Properties predicted by machine learning for known or invented materials:

ML-DFT-r2SCAN run on hexagonal Pr3WO6(BO3) (P6_3) (remark: without LO-TO splitting) finished: highest optical phonon frequency at Γ = 1328 cm^-1
ML-DFT-r2SCAN run on monoclinic C15H17NO (P2_1) (remark: without LO-TO splitting) finished: highest optical phonon frequency at Γ = 3178 cm^-1
ML-HSEsol run on LiAu4I5 (C2221) (remark: without LO-TO splitting) finished: highest optical phonon frequency at Γ = 309 cm^-1
ML-DFT-r2SCAN run on orthorhombic CeIn2AsO8 (Cmmm) (remark: without LO-TO splitting) finished: highest optical phonon frequency at Γ = 770 cm^-1
ML-DFT-r2SCAN run on tetragonal Ba3Sc2MoO9 (P-42m) (remark: without LO-TO splitting) finished: highest optical phonon frequency at Γ = 792 cm^-1
ML-r²SCAN+rVV10 run on monoclinic Ti2Ge3F16 (P2_1/c) (remark: without LO-TO splitting) finished: highest optical phonon frequency at Γ = 739 cm^-1
ML-r²SCAN+U run on triclinic Mg2Ni3O8 (P-1) (remark: without LO-TO splitting) finished: highest optical phonon frequency at Γ = 724 cm^-1
ML-DFT-r2SCAN run on orthorhombic Zn2Al2PN5 (Pmmn) (remark: without LO-TO splitting) finished: highest optical phonon frequency at Γ = 1002 cm^-1
ML-DFT-r2SCAN run on tetragonal GaBi2O4I (P4/mmm) (remark: without LO-TO splitting) finished: highest optical phonon frequency at Γ = 586 cm^-1
ML-r²SCAN+U run on rhombohedral Hg2Ga3CrO8 (R-3m) (remark: without LO-TO splitting) finished: highest optical phonon frequency at Γ = 686 cm^-1
ML-r²SCAN+U run on monoclinic CrSn(ScO4)2 (P2_1/m) (remark: without LO-TO splitting) finished: highest optical phonon frequency at Γ = 843 cm^-1
ML-DFT-r2SCAN run on rhombohedral TlAsS2 (R-3) (remark: without LO-TO splitting) finished: highest optical phonon frequency at Γ = 383 cm^-1
ML-DFT-r2SCAN run on orthorhombic Ag2MgSiTe2Se2 (Fmm2) (remark: without LO-TO splitting) finished: highest optical phonon frequency at Γ = 374 cm^-1
ML-r²SCAN+rVV10 run on triclinic Mg3Au6C2S4 (P-1) (remark: without LO-TO splitting) finished: highest optical phonon frequency at Γ = 1118 cm^-1
ML-DFT-r2SCAN run on tetragonal PbSm2ZrO7 (P-4m2) (remark: without LO-TO splitting) finished: highest optical phonon frequency at Γ = 699 cm^-1
ML-DFT-r2SCAN run on Lu8Zr5O22 (Amm2) (remark: without LO-TO splitting) finished: highest optical phonon frequency at Γ = 733 cm^-1
ML-DFT-r2SCAN run on cubic Mn8BN7 (Fm-3m) (remark: without LO-TO splitting) finished: highest optical phonon frequency at Γ = 730 cm^-1
ML-r²SCAN+rVV10 run on monoclinic In8Sb4PN3 (Cm) (remark: without LO-TO splitting) finished: highest optical phonon frequency at Γ = 581 cm^-1
ML-DFT-r2SCAN run on orthorhombic In2MoTeO8 (Cmmm) (remark: without LO-TO splitting) finished: highest optical phonon frequency at Γ = 784 cm^-1
ML-DFT-r2SCAN run on triclinic Cs4SnO4 (P-1) (remark: without LO-TO splitting) finished: highest optical phonon frequency at Γ = 614 cm^-1
ML-r²SCAN+U run on cubic Mg3MnO4 (Pm-3m) (remark: without LO-TO splitting) finished: highest optical phonon frequency at Γ = 536 cm^-1
ML-DFT-r2SCAN run on orthorhombic TiRhSi (Pnma) (remark: without LO-TO splitting) finished: highest optical phonon frequency at Γ = 430 cm^-1
ML-r²SCAN+rVV10 run on monoclinic Ba2SrDyGaP4 (C2/c) (remark: without LO-TO splitting) finished: highest optical phonon frequency at Γ = 323 cm^-1
ML-r²SCAN+rVV10 run on tetragonal LiY5S8 (I-4) (remark: without LO-TO splitting) finished: highest optical phonon frequency at Γ = 338 cm^-1
ML-DFT-r2SCAN run on Sr5Er8Zn4O21 (I4/m) (remark: without LO-TO splitting) finished: highest optical phonon frequency at Γ = 615 cm^-1
ML-DFT-r2SCAN run on trigonal Sr15TiMn2Si20 (P-3m1) (remark: without LO-TO splitting) finished: highest optical phonon frequency at Γ = 425 cm^-1
ML-r²SCAN+rVV10 run on monoclinic La4GaSb (C2/c) (remark: without LO-TO splitting) finished: highest optical phonon frequency at Γ = 145 cm^-1
ML-PBEsol+U run on Ba3MgRhO6 (R-3c) (remark: without LO-TO splitting) finished: highest optical phonon frequency at Γ = 583 cm^-1
ML-r²SCAN+rVV10 run on triclinic InAg2F6 (P-1) (remark: without LO-TO splitting) finished: highest optical phonon frequency at Γ = 480 cm^-1
ML-r²SCAN+rVV10 run on orthorhombic Ba6Al2P3O4 (Cmmm) (remark: without LO-TO splitting) finished: highest optical phonon frequency at Γ = 623 cm^-1
ML-r²SCANh run on rhombohedral Zn2Sc2O5 (R3m) (remark: without LO-TO splitting) finished: highest optical phonon frequency at Γ = 688 cm^-1
ML-r²SCAN+rVV10 run on tetragonal ZnCuPd2F8 (I4/mcm) (remark: without LO-TO splitting) finished: highest optical phonon frequency at Γ = 555 cm^-1